the RhIrSi(100) surface [P4/nmm, #129] was studied in ML-RPBE, where its sulfur adsorption energy calculated with the RPBE functional equals -1.61 eV.

Within ML-r2SCAN+U+rVV10, BaNiPdO4 [Imma, #74] is found to have a shear elastic modulus of 29.9 GPa.

Within ML-r2SCAN+rVV10, Mg2Cd2TeSe3 [C2, #5] is found to have a Tr(κ_L)/3 of the isotopically pure material at 300 K (BTE, r2SCAN functional) of 4.5 W/m·K.

PtMnIO6 [P-1, #2] was studied in ML-HSE06, where its estimated bandgap energy equals 1.81 eV.

Within ML-r2SCAN+U, Ba2LaMoO6 [C2/m, #12] is found to have an effective mass of electrons of 1.03 m_e.

Sc14Ti3InSb7N10 [P63/mmc] was studied in ML-r2SCAN, where its ρ(300 K) equals 45.7 μΩ cm.

Al at infinite dilution in fcc elemental rhodium was studied in ML-r2SCAN, where its enthalpy of solution from the pure element equals -2.01 eV.

Within ML-HSE06, Ti2Ni3Zn [P4/mmm, #123] is found to have an estimated bandgap energy of 0.00 eV.

Within ML-r2SCAN+rVV10, YSrPO [R-3m, #166] is found to have a shear elastic modulus of 46.2 GPa.

La3YO6 [R-3, #148] was studied in ML-r2SCAN and HSE06, where its ε_inf equals 3.71.

Within ML-r2SCAN, Fr2SeF6 [P-3m1] is found to have an effective mass of electrons of 2.27 m_e.

Within ML-r2SCAN+rVV10 with HSE06 band edges, a fcc Al (111) contact to rhombohedral LaAlO3 (01-12) (remark: this method failed a lab check) is found to have an n-type SBH of 1.87 eV.

Within ML-r2SCAN+rVV10, the Cs3MgInSn3(001) surface [P2_1/m, #11] is found to have a surface energy of 0.24 J m⁻².

Within ML-r2SCAN, the (101) surface of SrLa8Hf7N16 [P-1] is found to have an electron work function of 1.58 eV.

Within an ML model of a dielectric-dependent hybrid + spin-orbit coupling, NaSbO3/BiAl0.75Ga0.25O3 on NdScO3(001) (remark: this method failed a lab check) is found to have a valence band discontinuity ΔE_v (positive if higher in the first layer) of -1.18 eV.

Si (111) with a RhBi overlayer was studied in ML-r2SCAN with HSE06 band edges (remark: this method failed a lab check), where its n-type SBH equals 0.59 eV.

CdS0.8125Se0.1875/GaSb on InP(001) was studied in ML-HSE06 + spin-orbit coupling (remark: this method failed a lab check), where its conduction band discontinuity ΔE_c (positive if higher in the second layer) equals 0.81 eV.

Ta8Pt9Se13Cl [P4/nmm] was studied in ML-r2SCAN, where its estimated bandgap energy equals 0.00 eV.

O-terminated diamond (110) with an Au3Cu overlayer was studied in ML-r2SCAN, where its interface energy per unit area equals 2.61 J m⁻².

Within ML-r2SCAN, La5Y2In [Fmm2, #42] is found to have a shear elastic modulus of 17.6 GPa.

RaSi(PO4)2 [C2/m, #12] was studied in ML-r2SCAN0, where its low-frequency dielectric constant equals 7.7.

Within ML-r2SCAN, a-HfO2 covered by largely disordered Zr3Rh, with 7 interfacial O atoms per nm² (remark: a learned potential made the glass; this method failed a lab check) is found to have an EWF of 3.53 eV.

Within ML-r2SCAN+rVV10 with HSE06 band edges, Co(0001) on Ta2O5(110) (B-type pentoxide structure) is found to have an n-type SBH of 1.75 eV.

Sr4AsIBr4 [R-3m] was studied in ML-r2SCAN+rVV10, where its effective mass of electrons equals 0.54 m_e.

Within an ML model of a dielectric-dependent hybrid + spin-orbit coupling, a β-Al0.75In0.5Ga0.75O3/β-Al1.25In0.25Ga0.5O3 heterostructure, strained to β-Al0.25Ga1.75O3 (010) (remark: this method failed a lab check) is found to have a conduction band discontinuity ΔE_c (positive if higher in the second layer) of 0.84 eV.

Within ML-RPBE, the RhNiGe(210) surface [Pnma, #62] is found to have an E_ads of OH (RPBE) of 0.16 eV.

Within ML-r2SCAN+rVV10, a neutral Sb-site vacancy (VSb) in Ca5Al2Sb6 [Pbam, #55] (Sb-rich) is found to have a defect formation enthalpy ΔH_f of 1.64 eV.

a stack with a mixed oxide of cerium (50%) and yttrium (50%) between amorphous SiO2 and amorphous HfO2 was studied in ML-r2SCAN (remark: a learned potential made the glass; this method failed a lab check; the HfO2 is largely crystalline), where its gate threshold voltage shift equals -0.450 V.

Sr on the Ag site (SrAg) in CsAg5Te3 [P4_2/mnm, #136] was studied in ML-HSE06 (remark: further charges may be stable), where its transition level ε(+1/0) measured from the VBM equals 0.49 eV.

Within ML-HSE06, the GaGeSe3(0001) surface [P-31m, #162] (from the bulk band edges) is found to have an ionization energy of 6.17 eV.

Within ML-r2SCAN with HSE06 band edges, ScNi2Ga on CdTe(001) (remark: this method failed a lab check) is found to have an n-type SBH of 0.10 eV.

Within ML-r2SCAN, K2MgSi [Cmcm] is found to have an estimated bandgap energy of 0.31 eV.